ML-DFT (r2SCAN) gives rhombohedral Cr2CoNi3BPt4 in R-3m, no. 166 a bare plasma frequency ωpl of 3.1 eV.

an ML model of a learned potential gives amorphous Si29Ga17Te13Se33S8 a density ρ of 3.8 g cm⁻³.

ML-hybrid DFT (HSE06) predicts that substitutional O on the F site in tetragonal Zn2Rb3F7 in I4/mmm, no. 139 (remark: further charges may be stable) has an E(0/−) - E_VBM of 3.1 eV.

ML-r2SCAN+rVV10 predicts that tetragonal Sn8H4CuN4NiPt4 in P42/mmc, no. 131 has a bare plasma frequency ωpl of 3.5 eV.

ML-DFT (r2SCAN) gives ZrHf4N5 in I4/m a bare plasma frequency ωpl of 8.2 eV.

ML-r2SCAN+rVV10 with HSE06 band edges predicts that Ibam SiSe2(010) on Pbam Ca2SnO4(010) has a valence band offset Ev(SiSe2) − Ev(Ca2SnO4) of 0.2 eV.

ML-DFT (r2SCAN) predicts that O in Ta at 900 K has a Gibbs free energy of grain boundary segregation of -1.3 eV.

ML-DFT (r2SCAN) predicts that tetragonal Rh8Zn4Ti7 in P4/mmm, no. 123 has a bare plasma frequency ωpl of 2.7 eV.

ML-hybrid DFT (HSE06) gives tetragonal Al5Sr4SiAsO12 in I-4, no. 82 a predicted energy band gap of 2.9 eV.

ML-DFT (r2SCAN) predicts that amorphous (WO3)0.705(Y2O3)0.156(BaO)0.139 (remark: a learned potential made the glass) has a static dielectric constant of 12.

ML-DFT (r2SCAN) predicts that cubic Ni6Mg2B in Fm-3m, no. 225 has a bulk modulus B0 of 164 GPa.

ML-DFT (r2SCAN) gives a (010) slab of monoclinic Ga24Pt9Y4 in C2/m, no. 12 an E_surf of 1.2 J m⁻².

ML-hybrid DFT (HSE06) gives La4Cd2PdPtO12 in P-1 a predicted energy band gap of 2.6 eV.

ML-r2SCAN+rVV10 predicts that triclinic NaC5H3O4N2·H2O in P1, no. 1 has a CBM effective mass of 4 m_0.

ML-DFT (r2SCAN) gives orthorhombic zinc tellurite (ZnTeO3) in Pbca, no. 61 a hole effective mass mh* of 3 m_0.

ML-DFT (r2SCAN) gives Na3CoH6 in Pnma a CBM effective mass of 0.9 m_0.

ML-r2SCAN+rVV10 predicts that WS2 monolayer on a VS2 electrode has an unrelaxed W_sep of 0.3 J m⁻².

ML-DFT (r2SCAN) predicts that the (01-15) surface of Na4Cl in R-3m has an E_surf of 0.2 J m⁻².

ML-r2SCAN+rVV10 with HSE06 band edges predicts that a Pd(110)/cubic HfO2(111) stack (remark: this method failed a lab check) has an electron injection barrier of 2.5 eV.

ML-DFT (r2SCAN) predicts that orthorhombic RhPd3Si4 in Pmn21, no. 31 has an electron-phonon resistivity at 300 K of 37 μΩ-cm.

ML-RPBE gives the (311) surface of Pt2FeB2 in P4/mbm a DFT-RPBE COOH adsorption energy of -0.7 eV.

ML-r2SCAN with HSE06 band edges predicts that substitutional Mg on the Al site in cubic aluminium phosphide (AlP) in F-43m, no. 216 (remark: further charges may be stable) has an E(0/−) - E_VBM of 0.3 eV.

an ML model of the study of adsorption in HSE06+D4 (starting from r2SCAN+rVV10's structures) gives the (11-3) surface of Cs3Ag2GaS4 in P21/c a HSE06-D4 Ead of S of 0.1 eV.

ML-r2SCAN+rVV10 with HSE06 band edges predicts that cubic GeTe(110) on top of 6H SiC(10-10) has a valence band offset Ev(GeTe) − Ev(SiC) of 1.9 eV.